At the ML-r2SCAN level, Zr3Mg2Ni (P4/mmm) shows an imaginary part of the dielectric constant due to interband transitions at 2 eV of 20.9.

At the ML-r2SCAN level, Ag₂Au₆Zn₃ (C2/m) shows an imaginary part of the dielectric constant due to interband transitions at 2 eV of 6.10.